Learned estimates of DFT results for materials that may not exist.

Al₂O₃(0001) (corundum structure) covered by TiN(001)
functional: ML-r2SCAN+rVV10 with HSE06 band edges
electron Schottky barrier: 3.69 eV

Cu(111) on SiO2(0001) (quartz structure)
functional: ML-r2SCAN+rVV10 with HSE06 band edges
electron Schottky barrier: 2.65 eV

Mg(0001) on Ga2O3(100) (β-gallia structure)
functional: ML-r2SCAN+rVV10 with HSE06 band edges
electron Schottky barrier: -0.10 eV

Pt3Sn(111) on HfO2(100) (polar orthorhombic hafnia structure)
functional: ML-r2SCAN+rVV10 with HSE06 band edges
electron Schottky barrier: 2.35 eV